Surrogate-model predictions

cubic O3Y2 (Ia-3), complex formed by Si at the Y position and Sr at the Y position
functional: surrogate hybrid DFT (HSE06)
binding energy E_b for Si_Y^{••} + Sr_Y^{×} ⇌ (Si_Y–Sr_Y)^{••} (> 0 is attractive): 0.69 eV

monoclinic ZrO2 (P21/c), Ga on Zr's site next to W on Zr's site
functional: estimated hybrid DFT (HSE06)
binding energy E_b for Ga_Zr^{×} + W_Zr^{••} ⇌ (Ga_Zr–W_Zr)^{••} (> 0 is attractive): 0.37 eV

anatase (O2Ti), complex formed by B at the Ti position and Si at the Ti position
functional: estimated hybrid DFT (HSE06)
binding energy E_b for neutral defects (> 0 is attractive): 0.41 eV

cubic O3Sc2, complex formed by C at the O position and K at an interstitial site
functional: ML-predicted hybrid DFT (HSE06)
binding energy E_b for C_O^{×} + K_i^{•} ⇌ (C_O–K_i)^{•} (> 0 is attractive): 0.42 eV

rutile SnO2 (P42/mnm), Sr on Sn's site next to Zn on Sn's site
functional: ML-estimated hybrid DFT (HSE06)
binding energy E_b for Sr_Sn′ + Zn_Sn′ ⇌ (Sr_Sn–Zn_Sn)′′ (> 0 is attractive): 0.92 eV

h-BN, complex formed by Mg at the B position and Mn at the B position
functional: ML-hybrid DFT (HSE06)
binding energy E_b for n-type limit, E_F = E_c (> 0 is attractive): -0.48 eV

wurtzite AlN (P6_3mc), complex formed by W at the Al position and Zr at the Al position
functional: ML-hybrid DFT (HSE06)
binding energy E_b for neutral defects (> 0 is attractive): 1.09 eV

4H-CSi (P6_3mc), complex formed by Co at an interstitial site and Na at an interstitial site
functional: ML-predicted hybrid DFT (HSE06)
binding energy E_b for neutral defects (> 0 is attractive): 0.95 eV

low quartz (O2Si), complex formed by Cu at an interstitial site and Cu at an interstitial site
functional: ML-hybrid DFT (HSE06)
binding energy E_b for Cu_i′ + Cu_i^{•} ⇌ (Cu_i–Cu_i)^{×} (> 0 is attractive): 2.58 eV

rhombohedral perovskite AlLaO3, complex formed by C at the O position and Ge at the La position
functional: surrogate hybrid DFT (HSE06)
binding energy E_b for neutral defects (> 0 is attractive): 2.71 eV

zircon-type HfO4Si, complex formed by C at the O position and N at the O position
functional: ML-hybrid DFT (HSE06)
binding energy E_b for C_O^{••} + N_O^{×} ⇌ (C_O–N_O)^{••} (> 0 is attractive): 3.68 eV

2H-S2W (P6_3/mmc), complex formed by Ag at the W position and Re at the W position
functional: surrogate hybrid DFT (HSE06)
binding energy E_b for n-type limit, E_F = E_c (> 0 is attractive): 0.92 eV

zinc-blende ZnS (F-43m), Zr on Zn's site next to interstitial Co
functional: ML-hybrid DFT (HSE06)
binding energy E_b for Zr_Zn^{×} + Co_i^{×} ⇌ (Zr_Zn–Co_i)^{×} (> 0 is attractive): 0.65 eV

tetragonal O3SrTi (I4/mcm), complex formed by N at the O position and Sc at the Ti position
functional: ML-hybrid DFT (HSE06)
binding energy E_b for neutral defects (> 0 is attractive): 1.13 eV

β-N4Si3, complex formed by Al at the Si position and Te at the N position
functional: estimated hybrid DFT (HSE06)
binding energy E_b for p-type limit, E_F = E_v (> 0 is attractive): 1.71 eV

InGaZnO4 (P2/m), Ca on In's site next to Si on In's site, an ordered alloy
functional: ML-hybrid DFT (HSE06)
binding energy E_b for Ca_In^{×} + Si_In^{•} ⇌ (Ca_In–Si_In)^{•} (> 0 is attractive): 0.5 eV

HfO4Zr (Pc), complex formed by Ga at the Hf position and Si at the Zr position, ordered alloy phase
functional: surrogate hybrid DFT (HSE06)
binding energy E_b for E_F = E_v + E_g/2 (> 0 is attractive): 0.49 eV

zinc blende GaSb, complex formed by As at the Sb position and Mg at the Ga position
functional: estimated hybrid DFT (HSE06)
binding energy E_b for p-type limit, E_F = E_v (> 0 is attractive): 0.3 eV

rutile GeO2 (P42/mnm), P on O's site next to Zn on Ge's site
functional: ML-hybrid DFT (HSE06)
binding energy E_b for P_O^{•} + Zn_Ge′′ ⇌ (P_O–Zn_Ge)′ (> 0 is attractive): 1.36 eV

baddeleyite-type HfO2, complex formed by Be at the Hf position and Sn at the Hf position
functional: surrogate hybrid DFT (HSE06)
binding energy E_b for neutral defects (> 0 is attractive): 0.37 eV

MgO (Fm-3m), Cl on O's site next to interstitial Na
functional: surrogate hybrid DFT (HSE06)
binding energy E_b for neutral defects (> 0 is attractive): -0.07 eV

β-Ga2O3 (C2/m), Si on Ga's site next to interstitial Cl
functional: surrogate hybrid DFT (HSE06)
binding energy E_b for n-type limit, E_F = E_c (> 0 is attractive): 0.52 eV

TeZn (F-43m), complex formed by F at the Te position and a Te vacancy
functional: surrogate hybrid DFT (HSE06)
binding energy E_b for F_Te′ + V_Te^{×} ⇌ (F_Te–V_Te)′ (> 0 is attractive): 0.5 eV

alpha-GaN, complex formed by Al at the Ga position and Hf at the Ga position
functional: ML-estimated hybrid DFT (HSE06)
binding energy E_b for Al_Ga^{×} + Hf_Ga^{•} ⇌ (Al_Ga–Hf_Ga)^{•} (> 0 is attractive): 0.02 eV